Learned estimates of DFT results for real and hypothetical materials (not simulated directly).

| Formula | Symmetry | Method | Polaron binding energy for holes [meV] |
|---|---|---|---|
| Sc2MgO4 (scandium magnesium oxide) | C2/m | ML-r2SCAN+rVV10 and r2SCAN | 288 |
| Rb2AgP (rubidium silver phosphide) | Cmcm | ML-r2SCAN+rVV10 and r2SCAN | 56 |
| AgIn3P2Se2 | P-4m2 | ML-r2SCAN+rVV10 and r2SCAN | 12.6 |
| La2SeS2 | Immm | ML-r2SCAN+rVV10 and r2SCAN | 71 |
| BaCa3Ge2Te8 | P21/m | ML-r2SCAN+rVV10 and r2SCAN | 20.5 |
| K2MgWO2(PO4)2 | P1 | ML-r2SCAN | 493 |
| Mg2SnHg3Te6 (magnesium tin mercury telluride) | P4mm | ML-r2SCAN+rVV10 and r2SCAN | 12.3 |
| Ca6SSe5 | C2/m | ML-r2SCAN+rVV10 and r2SCAN | 59 |
| Li3Ca3GaP4 (lithium calcium gallium phosphide) | P63mc | ML-r2SCAN | 38 |
| zircon-type holmium(III) phosphate | - | ML-r2SCAN | 392 |
| KNaMgO2 (potassium sodium magnesium oxide) | C2/c | ML-r2SCAN | 400 |